Values estimated by a neural network (not calculations).

formula; space group; method; ρ_calc [g/cm^3]
Y4ZnAl3; Imm2, no. 44; ML-r2SCAN; 4.2
Zr3Mn5P4; Pm, no. 6; ML-r2SCAN; 6.3
InCu2; P-3, no. 147; ML-r2SCAN; 8.7
Au4SnSb3; Pmm2, no. 25; ML-r2SCAN; 12
Y2AuGa3; Imm2; ML-r2SCAN; 7.7
CdPtTeO6; P-31c, no. 163; ML-r²SCAN+rVV10; 8.0
VPd6Te2; I4mm; ML-r2SCAN; 10
Ni3In2Ga; P-6m2, no. 187; ML-PBEsol; 8.5
LaPdGa; Pnma; ML-r2SCAN; 8.0
MgCo2Te2; P4/nmm, no. 129; ML-r2SCAN; 6.5
Hf4NbRhIr2; I4/mcm, no. 140; ML-r²SCAN+rVV10; 15
La2HfZr6Al3SiPt4; Amm2; ML-r2SCAN; 9.0